At the ML-r2SCAN level, the (10-11) face of Os3Pd3SiP2 (P-62m) shows a surface energy of 1.77 J/m².